compound & space group & method & remark & highest-frequency Γ mode without LO–TO splitting [cm-1] \\
\hline
V2SO4F4 & P-1, #2 & ML-r2SCAN+U & without LO-TO splitting & 1157 \\
MgZn3Te4O16 & P-1 & ML-r2SCAN meta-GGA & without LO-TO splitting & 800 \\
RbVOCl4 & P21/c & ML-r2SCAN meta-GGA & without LO-TO splitting & 962 \\
Ti2Au2AgNaO6 & Cmcm, #63 & ML-r2SCAN meta-GGA & without LO-TO splitting & 730 \\